Machine-learning estimates for materials that may not exist (not calculations):

the CaSrRbGe₄O₁₀F (110) surface (space group P-1, triclinic) was studied in ML-r²SCAN, where its VBM depth below vacuum equals 6.21 eV.
the yttrium oxyorthogermanate (100) surface (space group C2/m, monoclinic) was studied in ML-r²SCAN, where its VBM depth below vacuum equals 6.35 eV.